Surrogate-model predictions for possibly hypothetical materials (not calculations)

Al2CrTa (space group Fm-3m, cubic) / ML-r²SCAN, quasi-harmonic to first order / average linear CTE at room temperature (r2SCAN): 9.1 10⁻⁶/K
ZrMgN2 (space group P4/nmm, tetragonal) / ML-r2SCAN / average linear thermal expansivity at room temperature: 8.6 10⁻⁶/K
Nb2Ti11Ta2Zr3 (space group P6/mmm, hexagonal) / ML-r2SCAN / average linear thermal expansivity at room temperature: 7.0 10⁻⁶/K
Ba3P6Pd3PbO25 (space group Pmmn) / ML-r2SCAN / average linear thermal expansivity at room temperature: 8.1 10⁻⁶/K
Al2BeGeN4 (space group Pmn21, orthorhombic) / ML-r²SCAN+rVV10, quasi-harmonic to first order / average linear CTE at room temperature (r2SCAN): 3.7 10⁻⁶/K
Cu4V3Si (space group Pnma, orthorhombic) / ML-r²SCAN, quasi-harmonic to first order / average linear CTE at room temperature (r2SCAN): 11.9 10⁻⁶/K
IrK2RbH6 (space group Fm-3m, cubic) / ML-r²SCAN, quasi-harmonic to first order / average linear CTE at room temperature (r2SCAN): 28.2 10⁻⁶/K
MgGe4O9 (space group P321, trigonal) / ML-r2SCAN / average linear thermal expansivity at room temperature: 4.8 10⁻⁶/K
Ga2SbAs (space group P3m1, trigonal) / ML-r²SCAN+rVV10 / average linear thermal expansivity at room temperature: 6.7 10⁻⁶/K
Zr2RuPdSb2 (space group I-42d) / ML-r²SCAN, quasi-harmonic to first order / average linear CTE at room temperature (r2SCAN): 7.5 10⁻⁶/K
Ni6ScB4 (space group I-42m, tetragonal) / ML-r²SCAN, quasi-harmonic to first order / average linear CTE at room temperature (r2SCAN): 8.9 10⁻⁶/K
AlTaO4 (space group Pbcn) / ML-r²SCAN, quasi-harmonic to first order / average linear CTE at room temperature (r2SCAN): 4.3 10⁻⁶/K
Pd3MoAg9Zr3 (space group P63/mcm, hexagonal) / ML-r2SCAN / average linear thermal expansivity at room temperature: 13.8 10⁻⁶/K
LaCoBC2F (space group P4/nmm) / ML-r²SCAN, quasi-harmonic to first order / average linear CTE at room temperature (r2SCAN): 8.1 10⁻⁶/K
AlSi2P (space group R3m) / ML-r²SCAN+rVV10, quasi-harmonic to first order / average linear CTE at room temperature (r2SCAN): 2.9 10⁻⁶/K
AlMnTiHf (space group Amm2, orthorhombic) / ML-r²SCAN, quasi-harmonic to first order / average linear CTE at room temperature (r2SCAN): 9.7 10⁻⁶/K
Ga6Co7Zr4 (space group Im-3m, cubic) / ML-r2SCAN / average linear thermal expansivity at room temperature: 11.0 10⁻⁶/K
Sc2CSe (space group P63/mmc) / ML-r²SCAN, quasi-harmonic to first order / average linear CTE at room temperature (r2SCAN): 9.8 10⁻⁶/K
Ga2MoRh3 (space group P-3m1, trigonal) / ML-r²SCAN, quasi-harmonic to first order / average linear CTE at room temperature (r2SCAN): 10.1 10⁻⁶/K
Mg2Ag5In (space group Pbam) / ML-r2SCAN / average linear thermal expansivity at room temperature: 20.9 10⁻⁶/K
InSc2B3 (space group Pmmm, orthorhombic) / ML-r2SCAN / average linear thermal expansivity at room temperature: 9.2 10⁻⁶/K
NaHgGeAs2P (space group C2) / ML-r²SCAN, quasi-harmonic to first order / average linear CTE at room temperature (r2SCAN): 17.5 10⁻⁶/K
Ru2Y5O12 (space group C2/m, monoclinic) / ML-r²SCAN, quasi-harmonic to first order / average linear CTE at room temperature (r2SCAN): 6.4 10⁻⁶/K
Ga2Ag9Si2 (space group I-43m, cubic) / ML-r²SCAN, quasi-harmonic to first order / average linear CTE at room temperature (r2SCAN): 22.3 10⁻⁶/K
Fe6NiH2Ir (space group P-4m2, tetragonal) / ML-r²SCAN, quasi-harmonic to first order / average linear CTE at room temperature (r2SCAN): 10.9 10⁻⁶/K
columbite Nb2MgO6 / ML-r2SCAN / average linear thermal expansivity at room temperature: 6.4 10⁻⁶/K
CoReTb (space group Cmcm, orthorhombic) / ML-r²SCAN, quasi-harmonic to first order / average linear CTE at room temperature (r2SCAN): 8.1 10⁻⁶/K
KMgNiAtO6 (space group P312) / ML-r²SCAN, quasi-harmonic to first order / average linear CTE at room temperature (r2SCAN): 13.1 10⁻⁶/K
Ga3Al3Sc10 (space group P-62m, hexagonal) / ML-r²SCAN+rVV10, quasi-harmonic to first order / average linear CTE at room temperature (r2SCAN): 10.6 10⁻⁶/K
Mo9Re14Cr3 (space group P4/mmm, tetragonal) / ML-r2SCAN / average linear thermal expansivity at room temperature: 5.5 10⁻⁶/K
SnGe7S8 (space group R3m) / ML-r²SCAN+rVV10 / average linear thermal expansivity at room temperature: 11.1 10⁻⁶/K
InMg3N3 (space group P21/c, monoclinic) / ML-r²SCAN, quasi-harmonic to first order / average linear CTE at room temperature (r2SCAN): 9.5 10⁻⁶/K